Within ML-r2SCAN, CuSi (Pnma) is found to have an absorptive part of the interband relative permittivity at 0.5 eV of 33.1.
Within ML-r2SCAN, tetragonal Nb2Co2Pt (P4/mbm) is found to have an absorptive part of the interband relative permittivity at 0.5 eV of 62.